These calculated values have been blurred a little, so none is exact

Calculations on Si on the Ga sublattice as a nearest neighbour of the Fe-on-Ga substitution in wurtzite GaN with approximate HSE06 yield a location of ε(+1/0) above the valence band edge of 1.99 eV.

With approximate HSE06, we obtain for the Mg_Hf-Sr_Hf complex in polar orthorhombic HfO2 (remark: the host may rearrange around Mg_Hf–Sr_Hf(-2)) an energy lowering upon pairing, Mg_Hf(-2) + Sr_Hf(0) → Mg_Hf–Sr_Hf(-2) of 1.54 eV.

Calculations on C on Si's site next to Mg on Si's site in alpha-quartz SiO2 [P3221] with approximate HSE06 (remark: C_Si–Mg_Si can rearrange into a lower defect) yield a E(0/-1) − E_VBM of 3.12 eV.

With approximate HSE06, we obtain for Cl on C's site next to interstitial H in 4H-SiC [P63mc] a thermodynamic +1/0 level above the valence band of 2.62 eV.

With approximate HSE06, we obtain for Ga occupying one Al site and one Ga atom in place of a host Al atom side by side in θ-Al2O3 (remark: some electrons of Ga_Al–Ga_Al(-2) may be the host's own; the host may rearrange around Ga_Al–Ga_Al(-2)) a fixed-charge binding energy (q = -2) of 0.65 eV.

Calculations on C on Si's site in beta-Si3N4 [P63/m] with approximate HSE06 (remark: C_Si(-4) can rearrange into a lower defect; some electrons of C_Si(-4) may be the host's own; C_Si(-4) may not be converged) yield a transition level above valence band (-2/-4) of 5.48 eV.